Machine-learning estimates, not calculations

Ti3Al(10-10) (P63/mmc)/Pr(0001) (P63/mmc) stack by estimated r2SCAN+rVV10 → work of separation 2.69 J/m²
P4/mmm TaRu(110) on P63/mmc Na3As(10-10) by estimated r2SCAN+rVV10 (remark: this method failed a lab check: work of separation) → work of separation 1.48 J/m²
Ta2Ni(211) (I4/mcm)/Zr2InN(10-10) (P63/mmc) stack by estimated r2SCAN+rVV10 → work of separation 2.68 J/m²
Ti(0001)/TaB(101) (CrB structure) interface by estimated r2SCAN+rVV10 (remark: this method has passed no lab check, and failed one on pairs that react) → work of separation 4.93 J/m²
Ti(0001) on TiC(110) (rock salt structure) by estimated r2SCAN+rVV10 (remark: this method has passed no lab check, and failed one on pairs that react) → work of separation 5.69 J/m²
Pa(101) (I4/mmm)/MoO2(100) (P21/c) stack by estimated r2SCAN+rVV10 → work of separation 3.64 J/m²
Cmcm NbB(111) on Fm-3m Au(111) by estimated r2SCAN+rVV10 → work of separation 3.04 J/m²
Ag(001) on Pd2Si(10−11) (Fe2P structure) by estimated r2SCAN+rVV10 (remark: this method has passed no lab check, and failed one on pairs that react) → work of separation 2.15 J/m²
Ti5Si3(0001) (P63/mcm)/NbGa3(101) (I4/mmm) stack by estimated r2SCAN+rVV10 → work of separation 3.41 J/m²
F-43m TbNiSb(100) on Pnma MgB4(101) by estimated r2SCAN+rVV10 → work of separation 2.19 J/m²
Li3N(10-10) (P6/mmm)/Ba3TiS5(001) (I4/mcm) stack by estimated r2SCAN+rVV10 → work of separation 0.56 J/m²
F-43m CuBr(110) on Fm-3m CaF2(110) by estimated r2SCAN+rVV10 → work of separation 0.33 J/m²
Ni2B(110) (I4/mcm)/Sr2NI(0001) (R-3m) stack by estimated r2SCAN+rVV10 (remark: this method failed a lab check: work of separation) → work of separation 0.59 J/m²
Ni3Sn4(100) (C2/m)/KZnF3(100) (Pm-3m) stack by estimated r2SCAN+rVV10 (remark: this method failed a lab check: work of separation) → work of separation 0.87 J/m²
Os(10-10) (P63/mmc)/CdTe(110) (F-43m) stack by estimated r2SCAN+rVV10 (remark: this method failed a lab check: work of separation) → work of separation 1.76 J/m²
MnSb(10-10) (P63/mmc)/Sr2SnS4(100) (Ama2) stack by estimated r2SCAN+rVV10 (remark: this method failed a lab check: work of separation) → work of separation 0.6 J/m²
OsP2(101) (Pnnm)/ZnGeAs2(100) (I-42d) stack by estimated r2SCAN+rVV10 → work of separation 1.75 J/m²
Cmc21 MoP2(010) on Pna21 MgGeN2(100) by estimated r2SCAN+rVV10 (remark: this method failed a lab check: work of separation) → work of separation 2.33 J/m²
InF3(10-14) (R-3c)/SiO2(100) (I-42d) stack by estimated r2SCAN+rVV10 → work of separation 2.65 J/m²
SiO2(10-10) (P3221)/SrCu2O2(100) (I41/amd) stack by estimated r2SCAN+rVV10 → work of separation 2.33 J/m²
Ti(0001)/Al-terminated V2AlC(0001) (211 MAX structure) interface by estimated r2SCAN+rVV10 (remark: this method has passed no lab check, and failed one on pairs that react) → work of separation 4.18 J/m²
I4/mmm TaNi2(110) on R-3m CdCl2(0001) by estimated r2SCAN+rVV10 (remark: this method failed a lab check: work of separation) → work of separation 0.37 J/m²
Ca4Sb2O(001) (I4/mmm)/YPtSb(100) (F-43m) stack by estimated r2SCAN+rVV10 → work of separation 1.59 J/m²
Cu2CdSiTe4(001) (I-42m)/BeO2H2(011) (P212121) stack by estimated r2SCAN+rVV10 → work of separation 0.35 J/m²
YGa2(11-20) (P6/mmm)/TiSi2(001) (Fddd) stack by estimated r2SCAN+rVV10 → work of separation 2.56 J/m²
Pb(111)/BaO-terminated BaTiO3(001) (cubic perovskite structure) interface by estimated r2SCAN+rVV10 (remark: this method failed a lab check: a work of adhesion's change between two substrates) → work of separation 0.42 J/m²
P21/c SrNb2O6(011) on P21/c Ba2Bi2O5(100) by estimated r2SCAN+rVV10 → work of separation 0.77 J/m²
ZrSi2(010) (Cmcm)/PdAs2(100) (Pa-3) stack by estimated r2SCAN+rVV10 → work of separation 2.63 J/m²
Pd4S(110) (P-421c)/SrSn(010) (Cmcm) stack by estimated r2SCAN+rVV10 → work of separation 2.31 J/m²
Mg(0001)/NiGe(011) (MnP structure) interface by estimated r2SCAN+rVV10 (remark: this method has passed no lab check, and failed one on pairs that react) → work of separation 1.92 J/m²
BiCuS2(001) (Pnma)/NaCl(100) (Fm-3m) stack by estimated r2SCAN+rVV10 → work of separation 0.24 J/m²
ScAl3(110) (Pm-3m)/OsSb2(010) (Pnnm) stack by estimated r2SCAN+rVV10 (remark: this method failed a lab check: work of separation) → work of separation 1.92 J/m²